# Surrogate-model predictions for possibly hypothetical materials (not simulated directly)

With ML-DFT (r2SCAN), we obtain for trigonal KSr₂Al₃O₉ [#164] a bulk modulus of 161 GPa.
With ML-r2SCAN with HSE06 band edges, we obtain for Li on the Sr site in monoclinic SrSn(PO₄)₂ [#15] (in the growth that favours it most) (remark: further charges may be stable) a defect formation energy E^f for a mid-gap Fermi level of 0.74 eV.
With ML-r2SCAN+rVV10 with HSE06 band edges, we obtain for a TmOI (001)/AcCl₃ (101̄0) junction (remark: 4f levels left out) a VBO (TmOI relative to AcCl₃) of 1.99 eV.
With ML-DFT (r2SCAN), we obtain for orthorhombic HfV₃Pt₂ [#42] an estimated band gap of 0.00 eV.
With ML-HSE06+SOC, we obtain for the MgS/Al₀.₅₆₂₅Ga₀.₄₃₇₅As₀.₃₁₂₅P₀.₆₈₇₅ interface, (001) orientation, at the in-plane lattice constant of GaAs (remark: this method failed a lab check) a CBO (Al₀.₅₆₂₅Ga₀.₄₃₇₅As₀.₃₁₂₅P₀.₆₈₇₅ relative to MgS) of -0.40 eV.
Calculations on Ga₀.₉Ge₀.₁O₁.₁₃N₀.₂₈ in contact with GaN with ML-r2SCAN with hybrid band edges (remark: a learned potential made the glass; this method failed a lab check) yield an electron tunneling barrier of 0.27 eV.
With ML-DFT (r2SCAN), we obtain for tetragonal SrLa₂YFe (111) [#123] a CH₃ adsorption energy using the regularized-restored SCAN (r²SCAN) functional of -0.09 eV.
With ML-r2SCAN+U, we obtain for Fe2Br3N3O18 [P63] an estimated band gap of 2.48 eV.
Calculations on triclinic Cd₇(CO₃)(P₂O₇)₃ [#2] with ML-r2SCAN+U yield a formation energy from the elements of -2.10 eV per atom.
With ML-DFT (r2SCAN), we obtain for monoclinic CaAlZn₃Ir₄ [#8] an estimated band gap of 0.00 eV.
With ML-DFT (r2SCAN), we obtain for glassy Ni₀.₅₉Al₀.₂₄Ga₀.₁₇ (remark: a learned potential made the glass) a density of 7.28 g/cm3.
Calculations on monoclinic MgSc₄Al₆O₁₆ [#5] with ML-DFT (r2SCAN) yield an electronic dielectric constant of 3.41.
Calculations on trigonal In₂Ga₂Te₅ (101̄0) [#164] with ML-rev-vdW-DF2 yield a workfunction of 4.67 eV.
With ML-r2SCAN+rVV10, we obtain for Se₀.₆₈Ga₀.₃₂ glass (remark: a learned potential made the glass) a Young's modulus of 26.9 GPa.
With ML-DFT (r2SCAN), we obtain for Fe₃Cr/Al₂O₃, with 4.5 interfacial O atoms per nm² (remark: a learned potential made the glass; this method failed a lab check) a Φm,eff of 4.85 eV.
Calculations on a neutral N vacancy in Ba5GeN2 [Pbam] (N-rich) with ML-DFT (r2SCAN) yield a formation energy of 1.31 eV.
With ML-r2SCAN+rVV10 with HSE06 band edges, we obtain for ML Sb₂Te₃ in contact with Zn (101̄0) (remark: this method failed a lab check) a barrier height ΦBn of -0.15 eV.
With ML-DFT (r2SCAN), we obtain for triclinic KAlVInH₄O₄ (112̄) [#2] a surface formation energy of 0.47 J m-2.
With ML-DFT (r2SCAN), we obtain for HoNi4P4 [P42/nmc] (remark: 4f levels left out) an estimated band gap of 0.00 eV.
Calculations on monoclinic Ta₅C₃ [#8] with ML-DFT (r2SCAN) (remark: without LO-TO splitting) yield a highest phonon wavenumber at q = 0 (without LO–TO splitting) of 699 cm-1.
Calculations on monoclinic KNa₃Ga₄Te₆ [#12] with ML-r2SCAN+rVV10 yield a CBM effective mass of 0.32 m_0.
With ML-DFT (r2SCAN), we obtain for the (101) surface of YCo5Ir7 [Imm2] a surface formation energy of 2.29 J m-2.
Calculations on Zn₀.₄₃Si₀.₃₈Al₀.₁₁Sn₀.₀₈O₁.₅₂ glass with ML-DFT (r2SCAN) (remark: a learned potential made the glass) yield an ε(0) of 8.4.
With ML-DFT (r2SCAN), we obtain for rhombohedral KBS₂ [#166] a formation energy from the elements of -0.96 eV per atom.
Calculations on monoclinic C₁₃H₂₂O₂ (010) [#9] with ML-r2SCAN+rVV10 yield a surface formation energy of 0.13 J m-2.
Calculations on P₀.₅₂Ta₀.₄₈ glass with ML-DFT (r2SCAN) (remark: a learned potential made the glass; the modulus is about 15% above a fully relaxed glass's) yield a Young's modulus of 172 GPa.
With ML-r2SCAN+rVV10, we obtain for orthorhombic MoNi₃As₃ [#59] a bulk modulus of 168 GPa.
With ML-r2SCAN+rVV10 with HSE06 band edges, we obtain for a Se self-interstitial in orthorhombic Li₇Mg₄AlSe₉ [#43] (in the growth that favours it most) (remark: further charges may be stable) a defect formation energy E^f for a mid-gap Fermi level of 1.28 eV.
With ML-r2SCAN+rVV10, we obtain for the HfTe₂ (0001)/RuB₂ (100) interface (remark: this method failed a lab check) an ideal work of separation of 0.71 J m-2.
Calculations on the NiGe (111)–CuPd (110) interface with ML-r2SCAN+rVV10 (remark: this method failed a lab check) yield an ideal work of separation of 3.03 J m-2.
With ML-r2SCAN+rVV10 with HSE06 band edges, we obtain for an ε-GaSe (0001)/hexagonal MoTe₂ (0001) junction a VBO (GaSe relative to MoTe₂) of -0.32 eV.
Calculations on rhombohedral Pd₄Si₃ [#166] with ML-DFT (r2SCAN) yield a formation energy from the elements of -0.46 eV per atom.